Machine-learning estimates, not calculations

{"compound": "cubic LiBr(100) deposited on fluorite-type HgF2(110)", "method": "ML-estimated r²SCAN+rVV10", "work of separation [J/m^2]": 0.98}
{"compound": "hexagonal NbN(10-10) deposited on cubic LaPd3(110)", "method": "ML-estimated r²SCAN+rVV10", "work of separation [J/m^2]": 2.28}